Output of a DFT surrogate (not first-principles results):

With ML-DFT (r2SCAN), we obtain for niobium(V) oxynitride (P2_1/c, #14) (temperature: 300) a direction-averaged phonon thermal conductivity of the isotopically pure crystal at 300 K from the Boltzmann transport equation with r2SCAN of 21.1 W/m·K. Calculations on YMn2NbO6 (R3, #146) (evaluated at temperature T = 300 K) with ML-DFT (r2SCAN) yield a lattice thermal conductivity κ_pure of isotopically pure material of 3.8 W/m·K.